Approximate values from a learned model for possibly hypothetical materials

We ran ML-r²SCAN+rVV10 on a-Si0.61Mg0.27B0.12O1.113N0.371 (remark: a learned potential made the glass) and found that its per-atom formation energy is -2.4 eV atom⁻¹. When amorphous 43.4ZnO–20.5In2O3–36.1SiO2 (mol%) is calculated with ML-r²SCAN+rVV10 (remark: a learned potential made the glass), the per-atom formation energy is -2.1 eV atom⁻¹. When amorphous Zr75Mg25 oxide is calculated with ML-r²SCAN+rVV10 (remark: a learned potential made the glass), the per-atom formation energy is -3.5 eV atom⁻¹. When amorphous Hf53Zr29Ca18 oxide is calculated with ML-r²SCAN+rVV10 (remark: a learned potential made the glass), the per-atom formation energy is -3.7 eV atom⁻¹. We ran ML-r²SCAN+rVV10 on amorphous 79.2Ga2O3–9.4La2O3–11.3SiO2 (mol%) (remark: a learned potential made the glass) and found that its per-atom formation energy is -2.3 eV atom⁻¹. When a-Ga16Te71Se13 is calculated with ML-r²SCAN+rVV10 (remark: a learned potential made the glass), the per-atom formation energy is -0.1 eV atom⁻¹. We ran ML-r²SCAN+rVV10 on a-Sn54Sr10Te36 (remark: a learned potential made the glass) and found that its per-atom formation energy is -0.2 eV atom⁻¹. When a-In32S50Se18 is calculated with ML-r²SCAN+rVV10 (remark: a learned potential made the glass), the per-atom formation energy is -0.5 eV atom⁻¹. We ran ML-DFT-r2SCAN on amorphous Fe73P17Zr10 alloy (remark: a learned potential made the glass) and found that its per-atom formation energy is -0.2 eV atom⁻¹. We ran ML-r²SCAN+rVV10 on a-O75Si15H5N5 (density 2.060 g/cm³) (remark: a learned potential made the glass) and found that its per-atom formation energy is -1.9 eV atom⁻¹. We ran ML-DFT-r2SCAN on amorphous B78Co11Nb11 (remark: a learned potential made the glass) and found that its per-atom formation energy is -0.1 eV atom⁻¹. When amorphous 87.8SnO2–10.2ZrO2–2Ta2O5 (mol%) is calculated with ML-r²SCAN+rVV10 (remark: a learned potential made the glass), the per-atom formation energy is -2.0 eV atom⁻¹. We ran ML-r²SCAN+rVV10 on a-Si0.58B0.42O1.302N0.325 (remark: a learned potential made the glass) and found that its per-atom formation energy is -2.4 eV atom⁻¹. When amorphous 71.4SiO2–20.5ZrO2–8.1La2O3 (mol%) is calculated with ML-r²SCAN+rVV10 (remark: a learned potential made the glass), the per-atom formation energy is -3.2 eV atom⁻¹. We ran ML-r²SCAN+rVV10 on amorphous Ta53Si34B13 oxide (remark: a learned potential made the glass) and found that its per-atom formation energy is -2.9 eV atom⁻¹. When a-Si0.53Nb0.47O0.83N0.936 is calculated with ML-r²SCAN+rVV10 (remark: a learned potential made the glass), the per-atom formation energy is -1.9 eV atom⁻¹. We ran ML-r²SCAN+rVV10 on a-Sn21As8Se49Te22 (remark: a learned potential made the glass) and found that its per-atom formation energy is -0.1 eV atom⁻¹. When amorphous 52.2SiO2–32.2TiO2–11.1P2O5–4.4BaO (mol%) is calculated with ML-r²SCAN+rVV10 (remark: a learned potential made the glass), the per-atom formation energy is -2.9 eV atom⁻¹. When amorphous 46.7GeO2–33.5SiO2–10.8B2O3–9P2O5 (mol%) is calculated with ML-r²SCAN+rVV10 (remark: a learned potential made the glass), the per-atom formation energy is -2.3 eV atom⁻¹. When a-Ge11Zn12Te64S13 is calculated with ML-r²SCAN+rVV10 (remark: a learned potential made the glass), the per-atom formation energy is -0.1 eV atom⁻¹. When amorphous 92.5HfO2–3.8Sc2O3–3.8La2O3 (mol%) is calculated with ML-r²SCAN+rVV10 (remark: a learned potential made the glass), the per-atom formation energy is -3.8 eV atom⁻¹. When a-P32Ga36Te24Se8 is calculated with ML-r²SCAN+rVV10 (remark: a learned potential made the glass), the per-atom formation energy is -0.3 eV atom⁻¹. We ran ML-r²SCAN+rVV10 on amorphous Al55B24Ca21 oxide (remark: a learned potential made the glass) and found that its per-atom formation energy is -3.1 eV atom⁻¹. When amorphous P31Te69 is calculated with ML-r²SCAN+rVV10 (remark: a learned potential made the glass), the per-atom formation energy is 0.2 eV atom⁻¹. We ran ML-r²SCAN+rVV10 on amorphous 79.8ZnO–16.6SnO2–3.6Al2O3 (mol%) (remark: a learned potential made the glass) and found that its per-atom formation energy is -1.7 eV atom⁻¹. We ran ML-DFT-r2SCAN on amorphous W42Ni32Al26 (remark: a learned potential made the glass) and found that its per-atom formation energy is 0.0 eV atom⁻¹. We ran ML-DFT-r2SCAN on amorphous Ni72Zr14Ti14 (remark: a learned potential made the glass) and found that its per-atom formation energy is -0.3 eV atom⁻¹. We ran ML-r²SCAN+rVV10 on a-Ge43As28Si10Se19 (remark: a learned potential made the glass) and found that its per-atom formation energy is 0.0 eV atom⁻¹. We ran ML-r²SCAN+rVV10 on amorphous Si44Sn31Zn25 oxide (remark: a learned potential made the glass) and found that its per-atom formation energy is -2.3 eV atom⁻¹. We ran ML-r²SCAN+rVV10 on amorphous Hf53Si47 oxynitride with 19% N (remark: a learned potential made the glass) and found that its per-atom formation energy is -2.9 eV atom⁻¹. We ran ML-r²SCAN+rVV10 on a-Zr0.53Al0.47O1.094N0.447 (remark: a learned potential made the glass) and found that its per-atom formation energy is -2.8 eV atom⁻¹. When a-Zr43Ge10As4Te43 is calculated with ML-r²SCAN+rVV10 (remark: a learned potential made the glass), the per-atom formation energy is -0.7 eV atom⁻¹.